These notes report only estimates from a machine-learned model of what the named methods would give, not calculations or measurements. Some random noise has been added.

The value we adopt for the ML-HSE06 pairwise binding energy of the 1NN complex of the Au_i defect with Zn occupying one Si site in SiGe, ordered as zinc blende (the real alloy is random) (remark: all defects neutral) is about 1.7 eV.
The entry for the complex formed when an extra Ni atom between lattice sites joins a dopant-vacancy complex of composition As4V in silicon records the ML-HSE06 interstitial binding energy (relative to the existing neutral cluster and a distant neutral interstitial, positive if bound) as 2.2 eV.
In this work, the neutral complex binding energy for one Se atom in place of a host Si atom with the Ni-on-Ge substitution as its nearest neighbour in SiGe (F-43m) at the ML-HSE06 level is 2.6 eV.
This section concerns Si (Fd-3m) with one Li atom in place of a host Si atom sitting right next to C substituting for Si, whose defect binding energy (pair and separate parts all uncharged, positive means bound) in ML-HSE06 is 0.8 eV.
The total association energy (energy released when the vacancy and all dopants come together, all species neutral) for the GeN3V complex in Si (Fd-3m), according to ML-HSE06, is about 7.81 eV.
Based on ML-HSE06, the defect-defect binding energy for the first-neighbour pair formed by Cd at a site normally held by Ge and an extra Mn atom between lattice sites in germanium (remark: all defects neutral) is estimated at 1.6 eV.
In this work, the cluster binding energy (isolated neutral vacancy and dopants minus the neutral cluster) for a cluster of one Se and two Al substituted next to a vacancy in Ge (Fd-3m) at the ML-HSE06 level is about 3.36 eV.
Turning to a cluster of one C and three Zn substituted next to a vacancy in Si (remark: all defects neutral), the ML-HSE06 overall binding energy amounts to about 5.46 eV.
Turning to the SiS3V complex in germanium, the ML-HSE06 cluster binding energy (isolated neutral vacancy and dopants minus the neutral cluster) amounts to about 6.5 eV.
The table lists the ML-HSE06 complex binding energy (sum of the two neutral formation energies minus that of the neutral pair) for the Mn-on-Si substitution with one F atom in an interstitial position as its nearest neighbour in SiGe, ordered as zinc blende (the real alloy is random) as about 1.1 eV.
For the vanadium interstitial bound to a vacancy whose nearest neighbours include three As in Ge, the interstitial binding energy (relative to the existing neutral cluster and a distant neutral interstitial, positive if bound) expected from ML-HSE06 is about 3.03 eV.
We report the ML-HSE06 complex binding energy (sum of the two neutral formation energies minus that of the neutral pair) for the nearest-neighbour configuration of Cr substituting for Si and substitutional Nb on the Si site in Si as 2.5 eV.
Our ML-HSE06 estimate of the pair binding energy for Sb on a host lattice site paired with the Se_Si substitutional defect at nearest-neighbour distance in silicon (remark: all defects neutral) is 0.3 eV.
Entry for the 1NN complex of an extra Nb atom between lattice sites with the Pt interstitial in SiGe, ordered as zinc blende (the real alloy is random): ML-HSE06 defect binding energy (pair and separate parts all uncharged, positive means bound) = 1.06 eV.
